1. Rb2Hg2PdCl8 [C2/m]: ML-r2SCAN+rVV10 shifted to the HSE06 gap refractive index n (λ → ∞) 1.84
2. EuBiMo2O9 [Pnma]: ML-r2SCAN shifted to the HSE06 gap refractive index n (λ → ∞) 2.07
3. Cd2CaTi3O9 [Fmm2]: ML-r2SCAN shifted to the HSE06 gap refractive index n (λ → ∞) 2.24
4. ZnF2 [P2_1/c]: ML-r2SCAN shifted to the HSE06 gap refractive index n (λ → ∞) 1.496